Values estimated by a neural network for known or invented materials (not calculations)

Ni3B on 4H-SiC(000-1) / ML-DFT (r2SCAN) / specific interfacial energy 1.48 J/m²
monoclinic CaMg3Cr3O11 (C2/m) / ML-DFT (r2SCAN) / ε∞ 4.26